Estimates for ideal, clean interfaces

Within ML-estimated r²SCAN+rVV10, ScB2(10-11) deposited on YPtSb(100) (remark: this method failed a lab check: work of separation) is found to have a work of separation of 2.62 J m-2.
FePt(001) deposited on KNdS2(0001) was studied in ML-estimated r²SCAN+rVV10 (remark: this method failed a lab check: work of separation), where its work of separation equals 0.46 J m-2.
NbGa3(101) deposited on Si(100) was studied in ML-estimated r²SCAN+rVV10 (remark: this method failed a lab check: work of separation), where its work of separation equals 2.52 J m-2.
Within ML-estimated r²SCAN+rVV10, NiMnSb(100) deposited on Ni3P(110) is found to have a work of separation of 3.01 J m-2.
Within ML-estimated r²SCAN+rVV10, the Re(0001)–WO2(100) (tugarinovite structure) interface (remark: this method has passed no lab check, and failed one on pairs that react) is found to have a work of separation of 2.18 J m-2.
YCo5(0001) deposited on cubic HfO2(111) was studied in ML-estimated r²SCAN+rVV10 (remark: this method failed a lab check: work of separation), where its work of separation equals 1.4 J m-2.
Pnma BaBr2(001) on R-3m TlBiS2(0001) was studied in ML-estimated r²SCAN+rVV10, where its work of separation equals 0.28 J m-2.
LaGa2(10-12) deposited on MoB(001) was studied in ML-estimated r²SCAN+rVV10, where its work of separation equals 2.56 J m-2.
Within ML-estimated r²SCAN+rVV10, Pt3Sn(111) on PbF2(111) (fluorite structure) (remark: this method failed a lab check: a work of adhesion's change between two substrates) is found to have a work of separation of 0.73 J m-2.
Within ML-estimated r²SCAN+rVV10, YN(100) deposited on SrZn2P2(0001) is found to have a work of separation of 1.43 J m-2.
Within ML-estimated r²SCAN+rVV10, P63/mmc Zr(0001) on Fd-3m LaPt2(111) is found to have a work of separation of 3.27 J m-2.
Within ML-estimated r²SCAN+rVV10, the Ni(111)–ZnTiO3(10−14) (ilmenite structure) interface (remark: this method failed a lab check: a work of adhesion's change between two substrates) is found to have a work of separation of 1.58 J m-2.
cubic GeTe(110) deposited on LaScO3(100) was studied in ML-estimated r²SCAN+rVV10, where its work of separation equals 0.96 J m-2.
Within ML-estimated r²SCAN+rVV10, InTe(111) deposited on BiTi8O7(010) is found to have a work of separation of 1.07 J m-2.
Within ML-estimated r²SCAN+rVV10, Pmmn CuTe(001) on C2/c Cu6Sn5(110) is found to have a work of separation of 0.64 J m-2.
Hf2Si(211) deposited on RbSmSe2(10-14) was studied in ML-estimated r²SCAN+rVV10 (remark: this method failed a lab check: work of separation), where its work of separation equals 1.33 J m-2.
CuAl2(110) deposited on Pb2ZrTiO6(110) [perovskite (100)] was studied in ML-estimated r²SCAN+rVV10 (remark: this method failed a lab check: work of separation), where its work of separation equals 1.55 J m-2.
Ce(111) on LiTaO3(10−10) (lithium niobate structure) was studied in ML-estimated r²SCAN+rVV10 (remark: this method failed a lab check: a work of adhesion's change between two substrates), where its work of separation equals 1.86 J m-2.
Within ML-estimated r²SCAN+rVV10, the Ga(010)–Y2SiO5(001) (X2 oxyorthosilicate structure) interface (remark: this method failed a lab check: a work of adhesion's change between two substrates) is found to have a work of separation of 0.92 J m-2.
TmIn3(111) deposited on PbO(100) was studied in ML-estimated r²SCAN+rVV10 (remark: this method failed a lab check: work of separation), where its work of separation equals 0.53 J m-2.
Within ML-estimated r²SCAN+rVV10, Fm-3m Fe3Si(110) on Fm-3m Li2Te(111) (remark: this method failed a lab check: work of separation) is found to have a work of separation of 0.8 J m-2.
Within ML-estimated r²SCAN+rVV10, Ru(10-11) deposited on Cu(110) is found to have a work of separation of 3.97 J m-2.
Ti3AlC(111) deposited on CaTi2O4(010) was studied in ML-estimated r²SCAN+rVV10, where its work of separation equals 3.29 J m-2.
P42/mnm SnO2(100) on Pa-3 PtP2(110) was studied in ML-estimated r²SCAN+rVV10, where its work of separation equals 2.08 J m-2.
Within ML-estimated r²SCAN+rVV10, P3121 IrGe4(10-11) on P213 FeSi(100) (remark: this method failed a lab check: work of separation) is found to have a work of separation of 2.97 J m-2.
Nb3Au(110) deposited on Na2O(110) was studied in ML-estimated r²SCAN+rVV10 (remark: this method failed a lab check: work of separation), where its work of separation equals 2.16 J m-2.
LaNi2(111) deposited on trigonal La2O3(0001) was studied in ML-estimated r²SCAN+rVV10 (remark: this method failed a lab check: work of separation), where its work of separation equals 1.29 J m-2.
Within ML-estimated r²SCAN+rVV10, PdCu3(100) deposited on NbGa3(112) is found to have a work of separation of 3.54 J m-2.
the CuZn(110)–AlN(10−10) (wurtzite structure) interface was studied in ML-estimated r²SCAN+rVV10 (remark: this method failed its lab check), where its work of separation equals 1.87 J m-2.
Pm-3n Mo3Ge(111) on P-3m1 TiTe2(0001) was studied in ML-estimated r²SCAN+rVV10, where its work of separation equals 1.73 J m-2.
Within ML-estimated r²SCAN+rVV10, R-3c Zr3O(0001) on Fd-3m YPt2(111) is found to have a work of separation of 4.66 J m-2.
P63/mmc SrIn2P2(0001) on P212121 BaGeO3(001) was studied in ML-estimated r²SCAN+rVV10, where its work of separation equals 0.59 J m-2.